Estimated by a model fitted to DFT

1. TbMg(110)/TiSb2(101) junction: ML-estimated r²SCAN+rVV10 work per unit area to separate the interface into two free surfaces 2.1 J/m²
2. In(001)/FeAl6(111) junction: ML-estimated r²SCAN+rVV10 work per unit area to separate the interface into two free surfaces 1.4 J/m²